# Estimates from a network trained on simulations

## β-Al<sub>0.5</sub>In<sub>0.25</sub>Ga<sub>1.25</sub>O<sub>3</sub>/β-Al<sub>1.5</sub>In<sub>0.25</sub>Ga<sub>0.25</sub>O<sub>3</sub> heterostructure grown on β-Al<sub>0.25</sub>Ga<sub>1.75</sub>O<sub>3</sub>(010)
an ML model of a dielectric-dependent hybrid+SOC results
remark: this method failed a lab check
ΔE<sub>v</sub> (β-Al<sub>0.5</sub>In<sub>0.25</sub>Ga<sub>1.25</sub>O<sub>3</sub> relative to β-Al<sub>1.5</sub>In<sub>0.25</sub>Ga<sub>0.25</sub>O<sub>3</sub>): 0.30 eV

## trigonal La<sub>2</sub>O<sub>2</sub>S (P-3m1, trigonal)
ML-r2SCAN meta-GGA results
high-frequency dielectric constant: 4.80

## Pb(001) on Ca-ended CaSnO3(010) (orthorhombic perovskite structure)
ML-r2SCAN+rVV10 results
remark: this method failed a lab check
interface separation energy: 0.49 J m-2

## Pd2Ge on InAlP2(110)
ML-r2SCAN meta-GGA results
interfacial energy: 0.79 J m-2

## Be8Sn7GeAs16 (I-4)
ML-r2SCAN meta-GGA results
shear modulus μ: 46.9 GPa

## hafnium in aluminum at 600 K
ML-r2SCAN meta-GGA results
GB segregation free energy: -0.33 eV

## GeSe (P42/mmc), (102) surface, from the bulk band edges
ML-HSE06 hybrid DFT results
ionisation energy: 4.82 eV

## In<sub>3</sub>Si gate on SiO<sub>2</sub>
ML-r2SCAN meta-GGA results
remark: a learned potential made the glass; this method failed a lab check
EWF: 3.99 eV

## amorphous (MgO)<sub>0.46</sub>(HfO<sub>2</sub>)<sub>0.27</sub>(ZrO<sub>2</sub>)<sub>0.27</sub>
ML-r2SCAN with HSE06's shift results
remark: a learned potential made the glass; this method failed a lab check
estimated optical band gap (Tauc): 5.43 eV

## La<sub>0.5</sub>Y<sub>0.5</sub>Al<sub>0.25</sub>Sc<sub>0.75</sub>O<sub>3</sub>/LaIn<sub>x</sub>Lu<sub>1−x</sub>O<sub>3</sub> (x = 0.5) heterostructure grown on PrScO<sub>3</sub>(001)
an ML model of a dielectric-dependent hybrid+SOC results
remark: this method failed a lab check
ΔE<sub>v</sub> (La<sub>0.5</sub>Y<sub>0.5</sub>Al<sub>0.25</sub>Sc<sub>0.75</sub>O<sub>3</sub> relative to LaIn<sub>0.5</sub>Lu<sub>0.5</sub>O<sub>3</sub>): -0.28 eV

## PoTeSe (P212121), at 300 K
ML-r2SCAN meta-GGA results
lattice thermal conductivity κ<sub>pure</sub> of isotopically pure material: 1.01 W m⁻¹ K⁻¹

## monoclinic NaVSe<sub>3</sub> (P2<sub>1</sub>/c, monoclinic)
ML-r2SCAN+rVV10 results
bulk elastic modulus: 22.6 GPa

## Fm-3m RbCl(110) on P213 RuGe(110)
ML-r2SCAN+rVV10 with HSE06 band edges results
ΔE<sub>v</sub> (RbCl relative to RuGe): -3.59 eV

## rhombohedral CdGaPSe (R3m, rhombohedral), Cd vacancy defect, under the most favorable growth conditions for the defect
ML-r2SCAN with HSE06 band edges results
remark: further charges may be stable
formation energy for E<sub>F</sub> in the middle of the band gap: 1.46 eV

## Ba3Cu6Ni2IrPd3 (R3m)
ML-r2SCAN meta-GGA results
E<sub>form</sub>: -0.14 eV atom⁻¹

## tetragonal HfH<sub>2</sub>(112)/tetragonal TiAlN<sub>2</sub>(001) [rock salt (100)]
ML-r2SCAN+rVV10 results
remark: this method failed a lab check
work of separation per unit area: 2.50 J m-2